Estimates from a network trained on simulations for possibly hypothetical materials (not calculations)

ML-r²SCAN gives Tm₅Ni₂In₄ (Pbam) a Drude plasma frequency of 3.09 eV.

ML-r²SCAN with HSE06 band edges gives a phosphorus interstitial defect in aluminum nitride (P4₂/mnm) (under the most favorable growth conditions for the defect) (remark: further charges may be stable) a defect formation enthalpy with the Fermi energy at midgap of 6.65 eV.

ML-r²SCAN+rVV10 on a learned potential's paths gives nickel diffusion via vacancies in TlNi₂As₉ (P4̄3m) (path: the easiest) a migration energy ΔE_m of 1.99 eV.

ML-r²SCAN gives HfGe2 on GaSb(001) a specific interfacial energy of 0.57 J m-2.

ML-HSE06 gives the (100) ordered Ga₀.₂Al₀.₈P surface (Imm2) (from the bulk band edges) an IP of 6.10 eV.

ML-r²SCAN+rVV10 gives CsPuAgSe₂S (P2₁/c) a conduction-band effective mass of 9.4 m_0.

ML-r²SCAN+rVV10 predicts that C2/m NbAs2(20-1) on C2/m MgMoO4(110) (remark: this method failed a lab check) has an ideal work of separation (W_sep) of 0.43 J m-2.

ML-HSE06 predicts that ThCdAsN (R-3m) has an estimated energy band gap of 1.41 eV.

ML-HSE06 predicts that BeSnAs₂ (Cmc2₁) has an ion-clamped dielectric constant of 10.9.

ML-r²SCAN gives Pd₃Mn₁₈Sn₁₉ (P6/mmm) a shear modulus of 39.4 GPa.

ML-r²SCAN and r²SCAN+rVV10 predicts that CdGeAsP (I2₁2₁2₁) has a low-frequency dielectric constant of 14.7.

ML-r²SCAN+rVV10 predicts that Nb₃Si(100) grown on Na₃Sb(101̄1) (remark: this method failed a lab check) has an ideal work of separation (W_sep) of 1.40 J m-2.

ML-r²SCAN with hybrid band edges gives a film of a-Si₀.₉Zn₀.₁O₁.₉ on GaN (remark: a learned potential made the glass; this method failed a lab check) a conduction band discontinuity ΔE_c (positive if higher in Si₀.₉Zn₀.₁O₁.₉) of 3.44 eV.

ML-r²SCAN+rVV10 gives monolayer MoSi₂N₄ on a Cu(100) electrode an unrelaxed work of separation W_sep of 0.50 J m-2.

an ML model of a learned potential predicts that amorphous Al60Si40 oxide has a ρ of 2.58 g/cm3.

ML-r²SCAN gives Ti3In9Ge4B3 (Pmm2) an estimated energy band gap of 0.00 eV.

an ML model of a dielectric-dependent hybrid+SOC predicts that the PbTiO₃/KNbₓSb₁₋ₓO₃ (x = 0.25) heterojunction, coherently strained to (001)-oriented LaInO₃ (remark: this method failed a lab check) has a conduction band discontinuity ΔE_c (positive if higher in KNb₀.₂₅Sb₀.₇₅O₃) of -1.14 eV.

ML-r²SCAN with HSE06's shift predicts that amorphous boron phosphorus sodium oxide (P/(B+P+Na) = 0.31, Na/(B+P+Na) = 0.2) (remark: a learned potential made the glass; this method failed a lab check) has an estimated E_g (Tauc) of 7.44 eV.

ML-r²SCAN+U gives BaNi7MnMo7O24 (C2) (remark: without LO-TO splitting) a highest Γ-point phonon frequency of 781 1/cm.

ML-HSE06 gives N on O's site in Bi6ZnO7(PO4)2 (C2) (remark: further charges may be stable) a transition level ε(0/-) measured from the VBM of 1.34 eV.

ML-r²SCAN gives a neutral scandium vacancy in ScVB₄ (Pbam) (Sc-rich limit) an E_form of 5.29 eV.

ML-r²SCAN predicts that Fe on InAs(110) has a specific interfacial energy of 3.24 J m-2.

ML-r²SCAN gives AgAl₅Te₈ (F4̄3m) (at a temperature of 300 K) a lattice thermal conductivity κ_pure of isotopically pure material of 2.19 W/(m K).

ML-r²SCAN gives a neutral lithium vacancy in lithium monoarsenide (Fm3̄m) (Li-rich limit) an E_form of 1.53 eV.